ML-r2SCAN+rVV10 gives the (010) surface of V₅Se (Imm2) a surface energy of 2.00 J/m2.
an ML model of the study of a defect (r2SCAN+rVV10, against HSE06's band edges) predicts that interstitial H in CdIn4As4S (R3m) (remark: further charges may be stable) has a defect's formation energy in mid-gap, under the growth that favours it of 1.25 eV.
ML-DFT (r2SCAN) gives the (203̄) surface of Mn₄Be₂₈NiTe₂₈Se₄ (P1̄) a surface energy of 0.39 J/m2.
ML-hybrid DFT (HSE06) gives Ca₂Mg(CO₃)₃ (P2₁/c) an estimated band gap of 7.19 eV.
an ML model of the study of adsorption in HSE06+D4 (starting from r2SCAN's structures) gives the (010) surface of FeAsP (P2₁/c) an adsorption energy of H by HSE06+D4 of -0.55 eV.
ML-r2SCAN+rVV10 gives Mg2Al2Se5 (Pm) an estimated band gap of 1.66 eV.
ML-r2SCAN, quasi-harmonic to first order gives Ga₆FePd₄Ru₅Pt (I4/m) a mean linear thermal expansion at 300 K by r2SCAN of 9.9 10⁻⁶/K.
ML-PBEsol+U gives Sr₂Cu₃O₄I₂ (I4/mmm) a static dielectric constant of 10.6.